A fitted model's guesses for real and hypothetical materials (not calculations)

Calculations on silicon-oxygen-hydrogen glass (57 at.% Si, 18 at.% O and 25 at.% H, density 2.268 g/cm³) with ML-r²SCAN+rVV10 (remark: a learned potential made the glass) yield a Young's modulus (Y) of 87 GPa.
With ML-r²SCAN+rVV10, we obtain for Sn$_{14.2}$In$_{9.7}$Zn$_{7.1}$Zr$_{6.3}$O$_{62.7}$ glass (remark: a learned potential made the glass) a Young's modulus (Y) of 118 GPa.
Calculations on amorphous Al39Mg26Hf25Si10 oxide with ML-r²SCAN+rVV10 (remark: a learned potential made the glass) yield a Young's modulus (Y) of 134 GPa.
Calculations on Al$_{13.7}$Hf$_{9.4}$Si$_{9.4}$Zr$_{6.7}$O$_{39.5}$N$_{21.3}$ glass with ML-r²SCAN+rVV10 (remark: a learned potential made the glass) yield a Young's modulus (Y) of 153 GPa.
With ML-r²SCAN+rVV10, we obtain for amorphous Ga26Se38Te36 (remark: a learned potential made the glass) a Young's modulus (Y) of 24 GPa.
Calculations on amorphous Zn86Hf14 oxide with ML-r²SCAN+rVV10 (remark: a learned potential made the glass) yield a Young's modulus (Y) of 96 GPa.
Calculations on amorphous La65Y35 oxide with ML-r²SCAN+rVV10 (remark: a learned potential made the glass) yield a Young's modulus (Y) of 84 GPa.
With ML-r²SCAN+rVV10, we obtain for Nb$_{11.2}$Y$_{8.9}$Hf$_{6.9}$Zr$_{5.9}$O$_{67.1}$ glass (remark: a learned potential made the glass) a Young's modulus (Y) of 115 GPa.
Calculations on amorphous Zn45In30As25 oxide with ML-r²SCAN+rVV10 (remark: a learned potential made the glass) yield a Young's modulus (Y) of 88 GPa.
With ML-r²SCAN+rVV10, we obtain for germanium-silicon-tellurium-selenium glass (8 at.% Ge, 6 at.% Si, 60 at.% Te and 26 at.% Se) (remark: a learned potential made the glass) a Young's modulus (Y) of 17 GPa.
With ML-r²SCAN+rVV10, we obtain for Si$_{26.4}$Y$_{7.1}$Ca$_{5.9}$O$_{43}$N$_{17.6}$ glass (remark: a learned potential made the glass) a Young's modulus (Y) of 107 GPa.
With ML-r²SCAN+rVV10, we obtain for amorphous C42H58 at 1.693 g/cm³ (remark: a learned potential made the glass) a Young's modulus (Y) of 78 GPa.
With ML-r²SCAN+rVV10, we obtain for germanium-tellurium-selenium glass (24 at.% Ge, 35 at.% Te and 41 at.% Se) (remark: a learned potential made the glass) a Young's modulus (Y) of 17 GPa.
Calculations on amorphous Si41H53N6 at 2.093 g/cm³ with ML-r²SCAN+rVV10 (remark: a learned potential made the glass) yield a Young's modulus (Y) of 74 GPa.
Calculations on glassy magnesium-tungsten (58 at.% Mg and 42 at.% W) with ML-r²SCAN (remark: a learned potential made the glass; the modulus is about 15% above a fully relaxed glass's) yield a Young's modulus (Y) of 80 GPa.
Calculations on Si$_{24.3}$B$_{8.7}$Ti$_{1.7}$O$_{65.2}$ glass with ML-r²SCAN+rVV10 (remark: a learned potential made the glass) yield a Young's modulus (Y) of 51 GPa.
Calculations on (Te$_{0.85}$Si$_{0.15}$)O$_2$ glass with ML-r²SCAN+rVV10 (remark: a learned potential made the glass) yield a Young's modulus (Y) of 47 GPa.
Calculations on Al$_{25.8}$B$_{12.1}$Si$_{5.2}$O$_{36.4}$N$_{20.5}$ glass with ML-r²SCAN+rVV10 (remark: a learned potential made the glass) yield a Young's modulus (Y) of 153 GPa.
Calculations on In$_{16.4}$Zn$_{14.7}$Mg$_{5.9}$Nb$_{5.1}$O$_{57.9}$ glass with ML-r²SCAN+rVV10 (remark: a learned potential made the glass) yield a Young's modulus (Y) of 103 GPa.
With ML-r²SCAN, we obtain for titanium-boron-phosphorus glass (34 at.% Ti, 41 at.% B and 25 at.% P) (remark: a learned potential made the glass; the modulus is about 15% above a fully relaxed glass's) a Young's modulus (Y) of 195 GPa.
Calculations on amorphous Te41Ti33Nb26 oxide with ML-r²SCAN+rVV10 (remark: a learned potential made the glass) yield a Young's modulus (Y) of 67 GPa.
Calculations on hafnium-nitrogen glass (67 at.% Hf and 33 at.% N, density 2.563 g/cm³) with ML-r²SCAN+rVV10 (remark: a learned potential made the glass) yield a Young's modulus (Y) of 187 GPa.
With ML-r²SCAN+rVV10, we obtain for Bi$_{23.4}$Pb$_{20.8}$O$_{55.8}$ glass (remark: a learned potential made the glass) a Young's modulus (Y) of 30 GPa.
With ML-r²SCAN, we obtain for glassy zirconium-cobalt-chromium-tantalum (50 at.% Zr, 31 at.% Co, 14 at.% Cr and 5 at.% Ta) (remark: a learned potential made the glass; the modulus is about 15% above a fully relaxed glass's) a Young's modulus (Y) of 84 GPa.
Calculations on (Sn$_{0.58}$Ti$_{0.26}$Te$_{0.16}$)O$_2$ glass with ML-r²SCAN+rVV10 (remark: a learned potential made the glass) yield a Young's modulus (Y) of 106 GPa.
Calculations on gallium-silicon-tellurium glass (33 at.% Ga, 37 at.% Si and 30 at.% Te) with ML-r²SCAN+rVV10 (remark: a learned potential made the glass) yield a Young's modulus (Y) of 59 GPa.
Calculations on Ta$_{19.1}$Ba$_4$Ti$_4$Nb$_{3.7}$O$_{69.1}$ glass with ML-r²SCAN+rVV10 (remark: a learned potential made the glass) yield a Young's modulus (Y) of 81 GPa.
With ML-r²SCAN+rVV10, we obtain for aluminum-tin-sulfur glass (11 at.% Al, 5 at.% Sn and 84 at.% S) (remark: a learned potential made the glass) a Young's modulus (Y) of 16 GPa.
Calculations on amorphous Se44Zn36Ga20 oxide with ML-r²SCAN+rVV10 (remark: a learned potential made the glass) yield a Young's modulus (Y) of 56 GPa.
With ML-r²SCAN+rVV10, we obtain for amorphous Ge55Te29Se16 (remark: a learned potential made the glass) a Young's modulus (Y) of 34 GPa.
With ML-r²SCAN+rVV10, we obtain for gallium-germanium-tellurium glass (50 at.% Ga, 4 at.% Ge and 46 at.% Te) (remark: a learned potential made the glass) a Young's modulus (Y) of 42 GPa.
With ML-r²SCAN+rVV10, we obtain for amorphous Ni55Si35Ti10 oxide (remark: a learned potential made the glass) a Young's modulus (Y) of 87 GPa.